ML estimates for materials that may not exist (not first-principles results).

Task: estimate the ML-r²SCAN+rVV10 with HSE06 band edges result for Pm-3n Nb3Sn(100)/Fd-3m C(111) (remark: this method failed a lab check).
Answer: Schottky barrier Φ_n 4.07 eV

Task: estimate the ML-r²SCAN+rVV10 result for Si–As–Te–S glass (5 at.% Si, 4 at.% As, 5 at.% Te and 86 at.% S) (remark: a learned potential made the glass).
Answer: density 2.31 g/cm3

Q: What does ML-r²SCAN+rVV10 with HSE06 band edges give for Fm-3m MgSe(100) on Fm-3m SnF3(100)?
A: The E_v(film) - E_v(substrate) is 2.26 eV.

Task: estimate the ML-r²SCAN+rVV10 result for amorphous Hf32Al30Ti22Y16 oxide (remark: a learned potential made the glass).
Answer: tensile modulus 138 GPa

Task: estimate the ML-r²SCAN result for YHf5N5 (R3m).
Answer: estimated electronic band gap 0.00 eV

Task: estimate the ML model of the study of adsorption in HSE06 (starting from r²SCAN's structures) result for a Ba4Sn3O10(001) slab (I4/mmm).
Answer: HSE06 ΔE_ads(H) 0.64 eV

Q: What does ML-r²SCAN give for Si-Mg-O-N glass (cation ratio Si:Mg = 93:7, N/(N+O) = 0.21) (remark: a learned potential made the glass)?
A: The formation energy per atom is -2.44 eV atom⁻¹.

Q: What does ML-r²SCAN+rVV10 give for amorphous Y71Ge29 oxide (remark: a learned potential made the glass)?
A: The density is 5.04 g/cm3.

Task: estimate the ML model of the study of a defect (r²SCAN, against HSE06's band edges) result for the H interstitial (H_i) in MgWO4 (C2/m) (remark: further charges may be stable).
Answer: ΔE_f of the defect at midgap under optimal growth conditions for its formation 0.56 eV

Q: What does ML-r²SCAN give for the ScCu2Ga/AlP(001) interface?
A: The interfacial energy is 0.18 J/m^2.

Task: estimate the ML-r²SCAN result for LuSc2AlO6 (Pm-3m).
Answer: bulk modulus K 210 GPa

Task: estimate the ML-r²SCAN result for Mg3B7O13F (R3c).
Answer: bulk modulus K 160 GPa